Machine-learning estimates (not calculations)

[an ML model of a dielectric-dependent hybrid with spin–orbit coupling] β-(AlxGa1−x)2O3 (x = 0.375)/β-AlxIn1−xGaO3 (x = 0.5) heterojunction, strained to β-Ga2O3 (−201) (remark: this method failed a lab check): band offset CBM(second layer) − CBM(first layer) = -0.49 eV
[an ML model of a dielectric-dependent hybrid with spin–orbit coupling] β-(AlxGa1−x)2O3 (x = 0.625)/β-(InxGa1−x)2O3 (x = 0.125) heterojunction, strained to β-Al1.25Ga0.75O3 (010) (remark: this method failed a lab check): band offset CBM(second layer) − CBM(first layer) = -1.69 eV
[an ML model of a dielectric-dependent hybrid with spin–orbit coupling] lead titanate/bismuth indate heterojunction, strained to LaScO3 (001) (remark: this method failed a lab check): band offset CBM(second layer) − CBM(first layer) = 0.91 eV
[an ML model of a dielectric-dependent hybrid with spin–orbit coupling] PbSn0.75Ti0.25O3/CaSnO3 on La0.5Bi0.5Ga0.75Sc0.25O3(001) (remark: this method failed a lab check): band offset CBM(second layer) − CBM(first layer) = 0.39 eV